ML estimates.

formula	space group	theory	reflectance (550 nm) [%]
La4CoSeBi	Pm-3m	ML-DFT (r2SCAN)	39.1
Ti2Mn2GaNiW	Pm	ML-DFT (r2SCAN)	55.6
Ti4VCo	P4/mmm	ML-DFT (r2SCAN)	51.0
TiMoAs	P-62m	ML-DFT (r2SCAN)	58.4
LaFeNi6	P4/mmm	ML-DFT (r2SCAN)	61.4
Mg2Mn3Zn3Ir4Pb4	Pm	ML-DFT (r2SCAN)	51.4
Hf2MnRh	Fm-3m	ML-DFT (r2SCAN)	51.3
ScAg9Zn3	C2/m	ML-DFT (r2SCAN)	71.3
Mg4Be2Ga	R-3m	ML-DFT (r2SCAN)	80.4
LiPr2Ni2	Immm	ML-DFT (r2SCAN)	57.9
CoZrGaC	P63mc	ML-DFT (r2SCAN)	48.4
Sc8MnAl2	Immm	ML-DFT (r2SCAN)	50.2